Approximate values: calculated results with some random noise added.

In the approximate DFT-r2SCAN description of B substituting for Al, Ga or In at the In₀.₅Al₀.₅As/In₀.₅Ga₀.₅As(001) interface (0.72×10¹⁴ per cm²), the segregation energy from bulk In₀.₅Al₀.₅As is about -0.07 eV.
With approximate DFT-r2SCAN, the segregation energy from bulk GaN for a substitutional Sn impurity (Ga or In site) at the In₀.₂₅Ga₀.₇₅N/GaN(0001) interface (0.95×10¹⁴ per cm²) is about -0.3 eV.
For a system consisting of a substitutional Ga impurity (Al or In site) at the In₀.₅Al₀.₅As/InP(001) interface (0.72×10¹⁴ per cm²), the approximate DFT-r2SCAN segregation energy from bulk InP is about -0.01 eV.
Question: For an interfacial Sb_Ge or Sb_Si defect in the Si₀.₅Ge₀.₅/Si(111) heterostructure (1.95×10¹⁴ per cm²) (remark: the alloy is an ordered stand-in), what is the segregation energy from bulk Si₀.₅Ge₀.₅ in approximate DFT-HSE06? Answer: about 0.0 eV.
For the Al₀.₂₅Ga₀.₇₅As/GaAs(001) heterostructure with an interfacial As atom replaced by N (1.56×10¹⁴ per cm²), the approximate DFT-r2SCAN segregation energy from bulk Al₀.₂₅Ga₀.₇₅As is 0.0 eV.
Approximate DFT-r2SCAN | an interstitial copper atom at the interface of In₀.₅Ga₀.₅As grown on (001)-oriented InP (1.43×10¹⁴ per cm²) | segregation energy from bulk In₀.₅Ga₀.₅As | 0.03 eV
[approximate DFT-r2SCAN] The segregation energy from bulk GaN for S in place of N at the interface of In0.25Ga0.75N on GaN(0001) (2.85×10¹⁴ per cm²) is -0.5 eV.
Modelling S in place of As at the interface of Al0.5Ga0.5As on GaAs(001) (1.56×10¹⁴ per cm²) with approximate DFT-r2SCAN, one finds that the segregation energy from bulk GaAs is -0.1 eV.
Density functional theory with approximate DFT-HSE06 puts the segregation energy from bulk Al₀.₅Ga₀.₅As for the Al₀.₅Ga₀.₅As/GaAs(001) heterostructure with an interfacial As atom replaced by Te (1.56×10¹⁴ per cm²) at about 0.0 eV.
Based on approximate DFT-r2SCAN, the segregation energy relative to bulk silicon for Br as an interstitial at the interface of Si0.5Ge0.5 on Si(110) (0.6×10¹⁴ per cm²) (remark: another sort of site lies lower; the alloy is an ordered stand-in) is estimated at about -0.25 eV.
The table lists the approximate DFT-r2SCAN segregation energy from bulk In₀.₅Al₀.₅As for a substitutional C impurity (As or P site) at the In₀.₅Al₀.₅As/InP(001) interface (0.72×10¹⁴ per cm²) as about 0.18 eV.
With approximate DFT-HSE06, the segregation energy relative to bulk germanium for Mg incorporated on Ge or Si sites at the boundary between the Ge layer and the underlying Si(110) (1.59×10¹⁴ per cm²) is about 0.1 eV.
Next is substitutional In on the Ge site at the GaAs/Ge(001) interface (0.78×10¹⁴ per cm²), where approximate DFT-r2SCAN puts the segregation energy relative to bulk germanium at about -0.69 eV.
[approximate DFT-r2SCAN] The segregation energy from bulk GaAs for a substitutional Si impurity (Al or Ga site) at the AlAs/GaAs(001) interface (1.56×10¹⁴ per cm²) is about 0.08 eV.
Here the segregation energy from bulk Si₀.₇₅Ge₀.₂₅ for Cl as an interstitial at the interface of Si0.75Ge0.25 on Si(110) (1.19×10¹⁴ per cm²) (remark: the alloy is an ordered stand-in) is given by approximate DFT-r2SCAN as about 0.05 eV.
Within the approximate DFT-r2SCAN approximation, the segregation energy from bulk InP for a substitutional Mn impurity (Al or In site) at the In₀.₅Al₀.₅As/InP(001) interface (1.43×10¹⁴ per cm²) takes the value about 0.03 eV.
Within the approximate DFT-HSE06 approximation, the segregation energy from bulk GaN for the AlN/GaN(0001) heterostructure with an interfacial N atom replaced by C (2.85×10¹⁴ per cm²) takes the value 0.0 eV.
